Surrogate-model predictions

## TiN(001) on a HfSi(210) substrate
estimated r2SCAN+rVV10 results
remark: this method has passed no lab check, and failed one on pairs that react
interface separation energy: 1.73 J m⁻²

## orthorhombic Pd3B(001) deposited on cubic La(110)
estimated r2SCAN+rVV10 results
work of separation per unit area: 3.37 J m⁻²

## Be(0001) on HfO2(111) (baddeleyite structure)
estimated r2SCAN+rVV10 results
remark: this method failed a lab check: a work of adhesion's change between two substrates
interface separation energy: 1.09 J m⁻²

## orthorhombic ZrSi2(010) deposited on cubic MgCu2(100)
estimated r2SCAN+rVV10 results
work of separation per unit area: 2.85 J m⁻²

## tetragonal Y2BiO2(001) deposited on tetragonal Zr3Te(100)
estimated r2SCAN+rVV10 results
work of separation per unit area: 2.42 J m⁻²

## orthorhombic LaLuO3(100) deposited on cubic MgAl2O4(110)
estimated r2SCAN+rVV10 results
work of separation per unit area: 2.75 J m⁻²

## cubic TbMg(110) deposited on cubic Ir(110)
estimated r2SCAN+rVV10 results
work of separation per unit area: 4.69 J m⁻²

## hexagonal WC(10-10) deposited on hexagonal BaAg5(10-10)
estimated r2SCAN+rVV10 results
work of separation per unit area: 2.22 J m⁻²

## I4/m Hf5Te4(110) on Cmcm La3TaO7(100)
estimated r2SCAN+rVV10 results
remark: this method failed a lab check: work of separation
work of separation per unit area: 1.25 J m⁻²

## P63/mmc Os(10-10) on Fm-3m K2Pt(111)
estimated r2SCAN+rVV10 results
remark: this method failed a lab check: work of separation
work of separation per unit area: 1.8 J m⁻²

## Im-3m Fe(111) on Fm-3m Co2FeAl(111)
estimated r2SCAN+rVV10 results
work of separation per unit area: 6.04 J m⁻²

## hexagonal Zr3Al3C5(0001) deposited on tetragonal AgInSe2(103)
estimated r2SCAN+rVV10 results
remark: this method failed a lab check: work of separation
work of separation per unit area: 1.74 J m⁻²

## C2/m Pt3Si(11-1) on Pm-3m Pd3Sn(111)
estimated r2SCAN+rVV10 results
work of separation per unit area: 3.43 J m⁻²

## Sr(001) on a Ta2O5(100) substrate
estimated r2SCAN+rVV10 results
remark: this method failed a lab check: a work of adhesion's change between two substrates
interface separation energy: 1.28 J m⁻²

## cubic YbIn(111) deposited on trigonal La2O3(0001)
estimated r2SCAN+rVV10 results
remark: this method failed a lab check: work of separation
work of separation per unit area: 0.92 J m⁻²

## hexagonal YB2(10-11) deposited on tetragonal BaHI(001)
estimated r2SCAN+rVV10 results
remark: this method failed a lab check: work of separation
work of separation per unit area: 0.57 J m⁻²

## cubic K2SnCl6(110) deposited on orthorhombic ScAlO3(100)
estimated r2SCAN+rVV10 results
work of separation per unit area: 0.5 J m⁻²

## rhombohedral BaSnF6(11-20) deposited on rhombohedral RbSmS2(0001)
estimated r2SCAN+rVV10 results
work of separation per unit area: 0.29 J m⁻²

## CoAl(110) on a corundum-structured Ga2O3(11−20) substrate
estimated r2SCAN+rVV10 results
remark: this method failed a lab check: a work of adhesion's change between two substrates
interface separation energy: 2.02 J m⁻²

## cubic HfRu(100) deposited on orthorhombic Ba2PdF6(100)
estimated r2SCAN+rVV10 results
remark: this method failed a lab check: work of separation
work of separation per unit area: 1.75 J m⁻²

## tetragonal Ba3TiS5(001) deposited on hexagonal SrCuAs(10-10)
estimated r2SCAN+rVV10 results
work of separation per unit area: 0.89 J m⁻²

## tetragonal Fe2B(211) deposited on monoclinic TaTe2(20-1)
estimated r2SCAN+rVV10 results
work of separation per unit area: 1.02 J m⁻²

## Pnma Pd3B(110) on Pm-3m ScPt(110)
estimated r2SCAN+rVV10 results
work of separation per unit area: 3.14 J m⁻²

## hexagonal ZrNi3(10-10) deposited on cubic Fe3O4(111)
estimated r2SCAN+rVV10 results
work of separation per unit area: 3.22 J m⁻²